All results below come from a machine-learned surrogate that estimates what the named method would give; none is a calculation or measurement. Some random noise has been added.

[surrogate r2SCAN] The segregation energy per atom (most stable interface position minus a position inside the semiconductor) for C at an interstitial site sitting between the TaCr2 film and the Si(111) surface (remark: an idealized interface) is -2.6 eV.
The surrogate HSE06 data give the defect-defect binding energy for a pair of adjacent defects in rutile SnO2 comprising the Ag_Sn substitutional defect and the Mo interstitial (remark: all defects neutral) as 5.1 eV.
The binding energy (cost of moving the two defects far apart, all species neutral) for the first-neighbour pair formed by an extra Mn atom between lattice sites and Cl at an interstitial site in orthorhombic Si2N2O, according to surrogate HSE06, is 5.1 eV.
The predicted pair binding energy for the nearest-neighbour pair of one Zn atom in an interstitial position and Sr substituting for Ge in GeO2 (P3121) (remark: all defects neutral), using surrogate HSE06, is 6.6 eV.
The film-substrate work of separation (including relaxation, with the impurity remaining on the surface where it is more stable) that surrogate r2SCAN assigns to NiAl(110) on NiSi(111) (MnP structure) with C at a dose of 6.2e14 cm^-2 trapped beneath the film (remark: not checked against measurements) is 2.4 J/m2.
This section concerns substitutional P on the Si site sitting between the ScPt3 film and the Si(001) surface (remark: an idealized interface), whose segregation energy in surrogate r2SCAN is about -0.76 eV.
If surrogate HSE06 is used for Sr occupying one Ge site as a nearest neighbour of Ni on the Ge sublattice in SiGe, ordered as zinc blende (the real alloy is random), the resulting pair binding strength (energy by which the neutral pair lies below its separate neutral constituents) is 1.1 eV.
Modelling the first-neighbour pair formed by a single Au interstitial and one Ti atom in an interstitial position in Y2O3 with surrogate HSE06, one finds that the binding energy (separated minus paired, all defects neutral) is about 3.5 eV.
